ML estimates (not simulated directly)

Crystal & Method & Remark & Separation work [J m-2] \\
\hline
P63/mmc TaS2(0001) on C2/m Sb2AsS2(20-1) & ML-r2SCAN+rVV10 & this method failed a lab check & 0.46 \\
Pnma NiSi(111) on P-421c Pd4S(100) & ML-r2SCAN+rVV10 & this method failed a lab check & 4.14 \\
tetragonal MgF2 (100)/hexagonal Ti (0001), coincidence cell 2 & ML-r2SCAN+rVV10 & this method failed a lab check & 1.71 \\
cubic HfN (100)/tetragonal LaOF (100) & ML-r2SCAN+rVV10 & this method failed a lab check & 1.20 \\
cubic LaMg (100)/orthorhombic Ni3B (001) & ML-r2SCAN+rVV10 & this method failed a lab check & 3.55 \\
R-3c Al2O3(01-12) on R-3c Al2O3(0001), fit 2 & ML-r2SCAN+rVV10 & this method failed a lab check & 2.46 \\
Pnma Na2S5(110) on Pm-3m LaAlO3(110) & ML-r2SCAN+rVV10 & this method failed a lab check & 0.56 \\
tetragonal FePt (001)/orthorhombic Bi2TeO6 (010) & ML-r2SCAN+rVV10 & this method failed a lab check & 3.14 \\
rhombohedral PtCoO2 (0001)/orthorhombic OsP2 (010), coincidence cell 2 & ML-r2SCAN+rVV10 & this method failed a lab check & 4.57 \\
tetragonal TaO2 (100)/tetragonal CoGa3 (100) & ML-r2SCAN+rVV10 & this method failed a lab check & 1.24 \\
Fm-3m SrTe(100) on P63/mmc CaIn2P2(0001) & ML-r2SCAN+rVV10 & this method failed a lab check & 0.78 \\
cubic HfN (100)/cubic C (110) & ML-r2SCAN+rVV10 & this method failed a lab check & 3.74 \\
I4/mmm In(101) on Pmc21 ScAlN2(010) [wurtzite (10-10)] & ML-r2SCAN+rVV10 & this method failed a lab check & 1.45 \\
Pm-3m BaMoO3(100) on Fd-3m C(111) & ML-r2SCAN+rVV10 & this method failed a lab check & 4.17 \\
rhombohedral InF3 (01-12)/cubic Ba2MgWO6 (110) & ML-r2SCAN+rVV10 & this method failed a lab check & 1.35 \\
cubic SnTe (110)/tetragonal BaTiO3 (110) & ML-r2SCAN+rVV10 & this method failed a lab check & 0.64 \\